Estimates, from a fitted model

For each compound: ML-estimated band gap [eV]; ML-estimated average volume per atom [Å^3]; ML-estimated thermal conductivity κ [W/(cm K)]; ML-estimated bulk modulus [GPa]; ML-estimated highest Raman-active frequency [cm⁻¹]
KCa2(HVO4)(H2VO4)3·2H2O (P1) = 3.1 11.05 0.0164 38 2500
Ba0.29Sr1.71ZnWO6 = 3.6 12.74 0.0230 140 850
La3S2NO (C2/m) = 2.5 22.1 0.0203 67 530
Zn2OsO4 = 0.9 11.24 0.0370 150 720
CrInSe3 = 0.9 23.2 0.0177 44 280
Na5As(S2Cl)2 (Amm2) = 3.0 23.0 0.0096 22 440
K2Pt(IO3)6 = 2.4 15.58 0.0108 30 810
V0.82P0.18BiSe2O8 = 2.5 13.84 0.0129 45 980
Zn3Ag2Si2Se8 = 2.5 23.4 0.0065 55 440
AgW3Se9 = 0.9 22.7 0.0186 41 320
Ga2Ge0.97Si0.03PbSe6 = 2.0 26.1 0.0067 33 350
ScNb(PbTe3)2 = 0.32 30.0 0.0065 32 230
In7Sb3As4 = 0.13 30.6 0.076 54 220
Mg(La15Te23)2 = 1.0 33.0 0.0091 53 170
Ag2GePbSe4 (I-42m) = 1.1 25.3 0.00344 39 260
ScNb2NO5 = 2.5 11.27 0.0312 200 880